Estimated by a model fitted to DFT

compound, space group, system, functional, remark, result
HfO2, "Pca21, No. 29", Li-Mo pair (Li_{i}–Mo_{Hf}), estimated HSE, -, E_b for Mo_{Hf}^4- + Li_{i}^- ⇌ (Mo_{Hf}–Li_{i})^5- (energy cost of separating the pair) 1.14 eV
monoclinic ZrO2, "P21/c, No. 14", C-O pair (C_{i}–O_{Zr}), ML-predicted HSE, shallow levels aren't counted, (2+/0) thermodynamic transition level above the valence band edge 2.86 eV
wurtzite AlN, -, Be-Y pair (Be_{i}–Y_{Al}), ML-HSE, -, E_b for Y_{Al}^0 + Be_{i}^2+ ⇌ (Y_{Al}–Be_{i})^2+ (energy cost of separating the pair) 0.5 eV
alpha-Al2O3, "R-3c, No. 167", H-B pair (H_{i}–B_{Al}), ML-estimated HSE, shallow levels aren't counted, (-/3-) thermodynamic transition level below the conduction band edge 0.41 eV
4H-SiC, P63mc, B on Si's site next to Sb on C's site, estimated HSE, -, E_b for B_{Si}^- + Sb_{C}^+ ⇌ (B_{Si}–Sb_{C})^0 (energy cost of separating the pair) 1.88 eV
ZB InP, -, K-N pair (K_{i}–N_{P}), ML-HSE, -, E_b for N_{P}^0 + K_{i}^+ ⇌ (N_{P}–K_{i})^+ (energy cost of separating the pair) 0.05 eV
wurtzite ZnO, "P63mc, No. 186", vanadium in an interstitial position next to a substitutional Ti impurity at the Zn site, ML-estimated HSE, -, E_b for Ti_{Zn}^2+ + vanadium_{i}^3+ ⇌ (Ti_{Zn}–vanadium_{i})^5+ (energy cost of separating the pair) -2.27 eV
low quartz (SiO2), -, C-C pair (C_{i}–C_{i}), ML-estimated HSE, -, E_b for C_{i}^+ + C_{i}^+ ⇌ (C_{i}–C_{i})^2+ (energy cost of separating the pair) 1.37 eV
Si2N2O, Cmc21, S on N's site next to a vacancy of Si, ML-predicted HSE, -, E_b for S_{N}^+ + V_{Si}^- ⇌ (S_{N}–V_{Si})^0 (energy cost of separating the pair) 4.31 eV
ceria (CeO2), Fm-3m, As on Ce's site next to Cl on O's site, surrogate HSE, shallow levels aren't counted, (4+/2+) thermodynamic transition level above the valence band edge 0.5 eV
hexagonal GaN, -, Mn-C pair (Mn_{i}–C_{Ga}), estimated HSE, -, E_b for C_{Ga}^+ + Mn_{i}^0 ⇌ (C_{Ga}–Mn_{i})^+ (energy cost of separating the pair) 1.76 eV
AlAs, "F-43m, No. 216", "interstitial Si (Si_{i}) diffusion, zinc-blende, -2 charge state", surrogate HSE, -, migration barrier 1 eV
bixbyite In2O3, Ia-3, Ca on In's site next to interstitial H, ML-predicted HSE, shallow levels aren't counted, (+/0) thermodynamic transition level above the valence band edge 0.33 eV
BN, F-43m, P on B's site next to interstitial Cu, ML-HSE, -, E_b for P_{B}^0 + Cu_{i}^- ⇌ (P_{B}–Cu_{i})^- (energy cost of separating the pair) 2.23 eV
zinc-blende GaAs, F-43m, N on As's site next to Y on Ga's site, ML-estimated HSE, -, "E_b for n-type limit, E_F = E_c (energy cost of separating the pair) 0.69 eV"
MgO, "Fm-3m, No. 225", Cu-Cu pair (Cu_{Mg}–Cu_{Mg}), ML-estimated HSE, shallow levels aren't counted, (-/2-) thermodynamic transition level below the conduction band edge 2.3 eV
HfZrO4, "Pc, No. 7", "Sr-C pair (Sr_{Hf}–C_{O}), ordered mixed crystal", surrogate HSE, shallow levels aren't counted, (2+/0) thermodynamic transition level above the valence band edge 3.18 eV
Si-I, -, Li-C pair (Li_{i}–C_{i}), ML-predicted HSE, shallow levels aren't counted, (+/0) thermodynamic transition level above the valence band edge 0.52 eV
anatase TiO2, "I41/amd, No. 141", Mg-Li pair (Mg_{Ti}–Li_{Ti}), surrogate HSE, -, E_b for Li_{Ti}^- + Mg_{Ti}^2- ⇌ (Li_{Ti}–Mg_{Ti})^3- (energy cost of separating the pair) 0.15 eV
InGaZnO4, P2/m, "Sn on In's site next to Y on In's site, an ordered alloy", estimated HSE, -, E_b for E_F = E_v + E_g/2 (energy cost of separating the pair) 0.04 eV
wurtzite BeO, "P63mc, No. 186", C-F pair (C_{i}–F_{O}), ML-predicted HSE, -, E_b for F_{O}^+ + C_{i}^4+ ⇌ (F_{O}–C_{i})^5+ (energy cost of separating the pair) -2.67 eV
β-Si3N4, P63/m, B on Si's site next to Sb on Si's site, estimated HSE, shallow levels aren't counted, (0/2-) thermodynamic transition level above the valence band edge 4.02 eV
beta-Ga2O3, -, Cl-N pair (Cl_{i}–N_{O}), surrogate HSE, -, E_b for N_{O}^- + Cl_{i}^+ ⇌ (N_{O}–Cl_{i})^0 (energy cost of separating the pair) 1.41 eV
Y2O3, "Ia-3, No. 206", "interstitial Pt (Pt_{i}) diffusion, bixbyite, +1 charge state", surrogate r²SCAN, -, migration barrier 1.23 eV